Estimates, from a fitted model

# ML-estimated hardness [GPa]; ML-estimated characteristic Debye temperature [K]
Ce1 Co2 Mn2 Si3: 8.7, 456
Nd4 O12 Ti3: 8.6, 481
Nb1 W2: 7.5, 337
Cs3 In1 S3: 0.98, 144
P0.05Eu0.95F3: 3.52, 313
As4 Cr3 Tl1: 3.74, 260
Al4 Mn1 Ti1: 6.9, 549
Co1 Cr1 Fe1: 3.13, 461
Cr1.86Yb0.1S3: 5.9, 394
Eu1 Ir2: 3.71, 216
As2 Tm1 (Cmcm): 4.88, 268
Y3Fe5Se12: 2.02, 221
Ti0.945V0.055: 2.28, 366
Pnma Fe0.9Ni0.1As: 7.7, 411
Bi0.2As0.8: 1.40, 218
Al1 Cr1 Rh2: 6.3, 411
Ce2Al16Fe17Pt3: 9.0, 427
NaCu0.47Sn1.53O4: 6.7, 441
C2 N25 Ti3 V12 Y3: 11.0, 572
Sm2Y12.24Co4.76: 2.24, 203
Im-3m ScTaYbVZr: 2.55, 202
Li2 Pr2 Si3: 5.2, 393
C4 Fe13 Y4: 7.5, 423